These calculated values have been blurred a little, so none is exact

[approximate HSE06] monoclinic HfO2, Nb at a Hf site paired with S at an O site (remark: a level of Nb_Hf–S_O may be missing): E(+5/+3) − E_VBM = 0.72 eV